Surrogate-model predictions

monoclinic HfO2, Re_Hf–Mn_Hf complex by estimated DFT-HSE06 -> binding energy for Mn_Hf[-2] + Re_Hf[+1] → (Mn_Hf–Re_Hf)[-1] (positive if bound) 0.69 eV
4H-SiC (P6_3mc), vacancy-assisted diffusion of substitutional manganese on silicon sites, -1 charge state by estimated DFT-HSE06 -> migration barrier 4.68 eV